Formula	Method	Remark	Estimated Tauc gap [eV]
a-Ta0.72Si0.17Al0.11O2.305	ML-r²SCAN with HSE06's shift	a learned potential made the glass; this method failed a lab check	4.82